compound & symmetry & theory & remark & result \\
\hline
amorphous Al$_{0.35}$La$_{0.28}$Si$_{0.28}$Ta$_{0.09}$O$_{1.73}$ & - & ML-DFT-r2SCAN & a learned potential made the glass & E$_{form}$ -3.3 eV per atom \\
LaSnHBrO4 & I4122 & ML-DFT-r2SCAN & - & m$_e$* 2.0 m0 \\
Sc$_4$RhCu$_2$Al & R-3m & ML-DFT-r2SCAN & - & bulk modulus 102 GPa \\
WP2 on F-terminated diamond(111) & - & ML-r2SCAN with HSE06 band edges & this method failed a lab check & n-type Schottky barrier height 1.2 eV \\
amorphous Sb$_{19}$Si$_5$Te$_{76}$ & - & ML-r2SCAN+D3 & a learned potential made the glass & estimated band gap excluding tail states 0.9 eV \\
amorphous Al$_{0.34}$In$_{0.29}$Zn$_{0.25}$Sn$_{0.12}$O$_{1.435}$ & - & ML-DFT-r2SCAN & a learned potential made the glass & ε(0) 13 \\
(010)-oriented V$_3$Cr$_3$Re$_2$B$_{12}$ surface & Cmm2 & ML-DFT-r2SCAN & - & work function φ 4.6 eV \\
Ba$_2$HfS$_4$ (001)/SmSI (0001) interface & - & ML-r2SCAN+rVV10 with HSE06 band edges & 4f levels left out & hole barrier from Ba$_2$HfS$_4$ into SmSI 1.7 eV \\
amorphous Sn$_{0.47}$In$_{0.33}$Ge$_{0.2}$O$_{1.835}$ & - & ML-r2SCAN+rVV10 & a learned potential made the glass & E$_{form}$ -1.8 eV per atom \\
film of Sb$_3$Ba on HfSiO$_4$ & - & ML-DFT-r2SCAN & a learned potential made the glass & rigid work of separation 1.0 J m-2 \\
(001)-oriented Sc$_3$FeZn$_2$ surface & P4/mmm & ML-DFT-r2SCAN & - & E$_{surf}$ 1.4 J m-2 \\
BaNiRuO$_6$ & C2 & ML-DFT-HSE06 & - & estimated energy band gap 1.3 eV \\
Sr$_3$Ga$_2$P$_4$ & Pnma & ML-r2SCANh & - & ε$_∞$ 7.9 \\
Sn3Mg5ZnO9 & P-1 & ML-DFT-HSE06 & - & estimated energy band gap 1.9 eV \\
TlCd$_2$O$_2$(BO$_3$) & P2/m & ML-DFT-HSE06 & - & estimated energy band gap 1.8 eV \\
H$_{12}$C$_{15}$Br$_2$O$_6$ & P2$_1$ & ML-r2SCAN+rVV10 & - & valence-band hole effective mass 9 m0 \\